compound, theory, remark, VBO (Na0.5Ag0.5SbO3 relative to KNb0.5Sb0.5O3) [eV]
Na0.5Ag0.5SbO3/KNb0.5Sb0.5O3 on Ba0.5Ca0.5TiO3(001), an ML model of a dielectric-dependent hybrid + SOC, this method failed a lab check, 1.06